{"formula": "amorphous silicon-tellurium (31 at.% Si and 69 at.% Te)", "xc": "ML-r2SCAN+D3", "remark": "a learned potential made the glass", "formation energy [eV/atom]": 0.02}
{"formula": "amorphous La/Y-doped SiO2 (13 cation % La and 6 cation % Y)", "xc": "ML-r2SCAN", "remark": "a learned potential made the glass", "formation energy [eV/atom]": -3.07}
{"formula": "amorphous Si17.3Al14.1Hf7.8O39.5N21.3", "xc": "ML-r2SCAN", "remark": "a learned potential made the glass", "formation energy [eV/atom]": -2.32}
{"formula": "amorphous Mg-Si-Al-O (cation ratio Mg:Si:Al = 58:25:17)", "xc": "ML-r2SCAN", "remark": "a learned potential made the glass", "formation energy [eV/atom]": -2.94}
{"formula": "amorphous Si39Ga18Te25Se18", "xc": "ML-r2SCAN+D3", "remark": "a learned potential made the glass", "formation energy [eV/atom]": -0.17}
{"formula": "amorphous Ga8Sb5Te56S31", "xc": "ML-r2SCAN+D3", "remark": "a learned potential made the glass", "formation energy [eV/atom]": -0.09}
{"formula": "amorphous Al48Ta32As20 oxide", "xc": "ML-r2SCAN", "remark": "a learned potential made the glass", "formation energy [eV/atom]": -2.83}
{"formula": "amorphous As41La36Y16Ti7 oxide", "xc": "ML-r2SCAN", "remark": "a learned potential made the glass", "formation energy [eV/atom]": -2.97}
{"formula": "amorphous As66Al34 oxide", "xc": "ML-r2SCAN", "remark": "a learned potential made the glass", "formation energy [eV/atom]": -2.30}
{"formula": "amorphous arsenic-antimony-tellurium-sulfur (45 at.% As, 18 at.% Sb, 23 at.% Te and 14 at.% S)", "xc": "ML-r2SCAN+D3", "remark": "a learned potential made the glass", "formation energy [eV/atom]": 0.05}
{"formula": "amorphous Si57Al39Sr4 oxynitride with 21% N", "xc": "ML-r2SCAN", "remark": "a learned potential made the glass", "formation energy [eV/atom]": -2.56}
{"formula": "amorphous Sr19.6Si16.3Ta5.8O41.4N16.9", "xc": "ML-r2SCAN", "remark": "a learned potential made the glass", "formation energy [eV/atom]": -2.57}
{"formula": "amorphous arsenic-antimony-selenium (21 at.% As, 29 at.% Sb and 50 at.% Se)", "xc": "ML-r2SCAN+D3", "remark": "a learned potential made the glass", "formation energy [eV/atom]": -0.09}
{"formula": "amorphous germanium-arsenic-tellurium (8 at.% Ge, 11 at.% As and 81 at.% Te)", "xc": "ML-r2SCAN+D3", "remark": "a learned potential made the glass", "formation energy [eV/atom]": 0.11}
{"formula": "amorphous Al-Si-Sc-O (cation ratio Al:Si:Sc = 46:33:21)", "xc": "ML-r2SCAN", "remark": "a learned potential made the glass", "formation energy [eV/atom]": -3.16}
{"formula": "amorphous La73Te27 oxynitride with 11% N", "xc": "ML-r2SCAN", "remark": "a learned potential made the glass", "formation energy [eV/atom]": -2.68}
{"formula": "amorphous gallium-germanium-arsenic (10 at.% Ga, 28 at.% Ge and 62 at.% As)", "xc": "ML-r2SCAN+D3", "remark": "a learned potential made the glass", "formation energy [eV/atom]": -0.17}
{"formula": "amorphous Sr39Sb34Al27 oxide", "xc": "ML-r2SCAN", "remark": "a learned potential made the glass", "formation energy [eV/atom]": -2.69}
{"formula": "amorphous gallium-antimony-sulfur (19 at.% Ga, 17 at.% Sb and 64 at.% S)", "xc": "ML-r2SCAN+D3", "remark": "a learned potential made the glass", "formation energy [eV/atom]": -0.40}
{"formula": "amorphous Ga46Si19S35", "xc": "ML-r2SCAN+D3", "remark": "a learned potential made the glass", "formation energy [eV/atom]": -0.42}
{"formula": "amorphous Si52Ta32Y16 oxide", "xc": "ML-r2SCAN", "remark": "a learned potential made the glass", "formation energy [eV/atom]": -3.06}
{"formula": "amorphous Ti42Si35Sr23 oxide", "xc": "ML-r2SCAN", "remark": "a learned potential made the glass", "formation energy [eV/atom]": -3.11}
{"formula": "amorphous gallium-arsenic-selenium (10 at.% Ga, 27 at.% As and 63 at.% Se)", "xc": "ML-r2SCAN+D3", "remark": "a learned potential made the glass", "formation energy [eV/atom]": -0.15}
{"formula": "amorphous As23Se54S23", "xc": "ML-r2SCAN+D3", "remark": "a learned potential made the glass", "formation energy [eV/atom]": 0.03}